Predictions of a model fitted to DFT (not calculations).

## Sm<sub>2</sub>Ir<sub>2</sub>Li intermetallic [Immm]
ML-DFT (r2SCAN) results
remark: 4f levels left out
predicted VBM–CBM gap: 0.00 eV

## Pd<sub>5</sub>B<sub>2</sub> deposited on InAs (100)
ML-DFT (r2SCAN) results
interface energy E<sub>int</sub>: 0.56 J/m²

## C<sub>16</sub>H<sub>16</sub>FNO<sub>3</sub> [P2<sub>1</sub>]
ML-r2SCAN+rVV10 results
effective mass of electrons: 8.1 m₀

## Nb<sub>4</sub>Ca<sub>3</sub>O<sub>12</sub>Cl<sub>2</sub> [C2/c]
ML-DFT (r2SCAN) results
bulk elastic modulus: 86 GPa

## manganese titanium selenide Mn<sub>2</sub>TiSe<sub>6</sub> [C2/m]
ML-r2SCAN+rVV10 results
E<sub>f</sub>: -0.87 eV atom⁻¹

## CuSbAsO<sub>6</sub> [P-31c], for T = 300 K
ML-r2SCAN+U results
κ<sub>L</sub> (isotopically pure): 7.5 W/m-K

## Ba<sub>4</sub>Si<sub>2</sub>PdSbO<sub>11</sub> (100) surface [I4<sub>1</sub>md]
ML-DFT (r2SCAN) results
specific surface energy: 0.81 J/m²

## amorphous As<sub>33</sub>Ge<sub>21</sub>P<sub>13</sub>S<sub>33</sub>
ML-r2SCAN+rVV10 results
remark: a learned potential made the glass
energy of formation from the elements: -0.04 eV atom⁻¹

## GeOs<sub>4</sub>Al<sub>3</sub> [P4/mmm]
ML-DFT (r2SCAN) results
bulk elastic modulus: 260 GPa

## CoIn2 on β-Ga2O3(-201)
ML-r2SCAN with HSE06 band edges results
remark: this method failed a lab check
φ<sub>Bn</sub>: 0.52 eV

## AlFe2O2(PO4)2 [P21/c]
ML-hybrid DFT (HSE06) results
predicted VBM–CBM gap: 2.29 eV

## K2SnGeI3Br3 [R3]
ML-DFT (r2SCAN) results
optical dielectric constant calculated with r2SCAN: 5.26

## Rb2CeCoO4 [P3m1]
ML-r2SCAN+U+rVV10 results
predicted VBM–CBM gap: 1.68 eV

## Ta5Si3 on CdTe(001)
ML-DFT (r2SCAN) results
interface energy E<sub>int</sub>: 1.35 J/m²

## strontium aluminum hafnium oxide Sr<sub>2</sub>AlHfO<sub>6</sub> [P4/mmm]
ML-r2SCAN+U results
plasma energy ħω_p: 1.90 eV

## Ni2MoO6 [P-31m], (0001) surface
ML-r2SCAN+U+rVV10 results
specific surface energy: 0.95 J/m²

## MnGaTeO<sub>6</sub> [P312]
ML-r2SCAN+U results
remark: without LO-TO splitting
ω<sub>max</sub>(Γ): 721 cm^-1

## gold arsenide Au<sub>3</sub>As<sub>2</sub> [R-3m]
ML-DFT (r2SCAN) results
predicted VBM–CBM gap: 0.00 eV

## amorphous Al<sub>0.43</sub>La<sub>0.29</sub>Si<sub>0.28</sub>O<sub>0.961</sub>N<sub>0.452</sub>
ML-r2SCAN+rVV10 results
remark: a learned potential made the glass
density: 4.23 g/cc

## BaPdAu2 [R-3m], (0001) surface
ML-DFT (r2SCAN) results
workfunction: 1.75 eV

## titanium manganese rhodium silicide TiMnRhSi [F-43m]
ML-r2SCAN+rVV10 results
elastic shear modulus: 134 GPa

## magnesium chromium oxide MgCrO<sub>4</sub> [Cmcm]
ML-DFT (r2SCAN) results
elastic shear modulus: 48.5 GPa

## Ga<sub>0.8125</sub>Al<sub>0.1875</sub>As/GaP<sub>0.6875</sub>As<sub>0.3125</sub> heterojunction, strained to AlP (001)
ML-HSE06 + SOC results
remark: this method failed a lab check
barrier height for holes going from Al<sub>0.1875</sub>Ga<sub>0.8125</sub>As to GaAs<sub>0.3125</sub>P<sub>0.6875</sub>: 0.34 eV

## In (101) [I4/mmm]/LaZn<sub>5</sub> (0001) [P6/mmm] stack
ML-r2SCAN+rVV10 results
remark: this method failed a lab check
work of separation: 1.80 J/m²